ML-r2SCAN+rVV10 gives K2CdGeTe4 (space group I-42m) (300 K) a percentage of κ_lat carried by phonon coherences of 7.7.
ML-DFT (r2SCAN) gives intermetallic Ni3Pt3Ga2 (space group Pmmm) a ρλ along the worst axis of 18.7 ×10⁻¹⁶ Ω m².